Wherever a method is named below, the value is a machine-learned estimate of what it would give, not a calculation or measurement. Some random noise has been added.

For a system consisting of Os (0001) on fluorite-type CaF2 (111) with 7.9 B atoms per square nanometre where the two meet (remark: this method failed a lab check: a work of adhesion's change between two substrates), the surrogate r2SCAN+rVV10 relaxed separation energy per unit area is about 0.4 J m-2.
In the case of the tin–niobium complex (Sn(Ge)–Nb(Ge)) in zinc blende Si0.5Ge0.5 (F-43m, modeled as an ordered alloy), the complex binding energy (positive = bound) for neutral pair from neutral constituents from surrogate HSE06 hybrid DFT is about 0.48 eV.
For interstitial Cr next to interstitial Ru in zinc-blende SiGe (F-43m, an ordered alloy), the E<sub>b</sub> (positive = bound) for neutral defects at the surrogate HSE06 hybrid DFT level of theory is 1.16 eV.
In this work, the energy of segregation (dopant at the optimal interface site minus dopant in the semiconductor) for the CaSi/Si (110) heterointerface hosting the B interstitial (remark: an idealized interface) at the surrogate r2SCAN meta-GGA level is -0.9 eV.
The surrogate HSE06 hybrid DFT functional places the pair binding strength (energy by which the neutral pair lies below its separate neutral constituents) for a pair of adjacent defects in MoSe2 monolayer comprising the Sc-on-Mo substitution and an adsorbed Cl atom at 1.03 eV.
The complex binding energy (positive means attraction) for neutral defects that surrogate HSE06 hybrid DFT assigns to C substituting for Ge complexed with P substituting for Ge in zinc blende SiGe (F4̄3m, ordered alloy) is 0.33 eV.
The entry for the platinum–molybdenum complex (Ptᵢ–Mo_Ge) in diamond-cubic germanium records the surrogate HSE06 hybrid DFT association energy (neutral defects, energy released on pairing) as 2.1 eV.
The surrogate r2SCAN meta-GGA prediction for the interfacial dopant segregation energy of an interstitial Mn atom at the SiGe (110) face beneath a layer of ZrSi2 (remark: an idealized interface) is -2.0 eV.
Next is the Co–Ta complex (Co_{Ga}–Ta_{Ga}) in monoclinic Ga2O3, where surrogate HSE06 hybrid DFT puts the binding energy E_b (neutral pair from neutral constituents, energy released on pairing) at about 0.34 eV.
The short answer is that the surrogate HSE06 hybrid DFT complex binding energy (energy cost of separating the pair) for neutral defects for interstitial Mo next to interstitial Pd in 2H-WSe2 (P63/mmc) is 1.9 eV.
In the case of the vacancy-centred AsMgV cluster in diamond-cubic Ge (Fd-3m), the total association energy (energy released when the vacancy and all dopants come together, all species neutral) from surrogate HSE06 hybrid DFT is about 3.8 eV.
The surrogate HSE06 hybrid DFT functional places the binding energy for the nearest-neighbour configuration of Mg substituting for Mo and the Fe_Mo substitutional defect in MoS2 monolayer (remark: all defects neutral) at 1.32 eV.
As for the Pb (001)-on-N-terminated antiperovskite-type Ti3AlN (001) interface carrying Cl at 0.55 monolayer coverage (remark: not checked against measurements), the film-substrate work of separation (including relaxation, with the impurity remaining on the surface where it is more stable) with surrogate r2SCAN meta-GGA comes out at about 0.20 J m-2.
For Sn on SiGe (110) with Na at an interstitial site at the interface (remark: an idealized interface), we find the surrogate r2SCAN meta-GGA dopant segregation energy to be -0.9 eV.
When the complex formed by an interstitial Al atom and Cu at a substitutional site in diamond cubic Si is treated with surrogate HSE06 hybrid DFT, the binding energy (positive if they attract) (between neutral defects) is about 3.59 eV.
If surrogate r2SCAN meta-GGA is used for Cu (001) on TaN (001) (rock salt type) with 4.2 atoms of O per square nanometre where the two meet (remark: not checked against measurements), the resulting work of separation after relaxation is about 1.2 J m-2.
The work of separation (relaxed, with the impurity staying on whichever surface gives the lower energy) that surrogate r2SCAN meta-GGA assigns to an overlayer of La (111) on rock salt-type HfC (001) with 9.3e14 atoms/cm² of H at the buried interface (remark: not checked against measurements) is 1.95 J m-2.
Surrogate r2SCAN meta-GGA puts the bulk-to-interface transfer energy (dopant energy at the best interface site minus that in the semiconductor) for one Sb atom in place of a host Ge atom at the interface of CoSi (FeSi type) on Ge (111) (remark: an idealized interface) at about -1.2 eV.
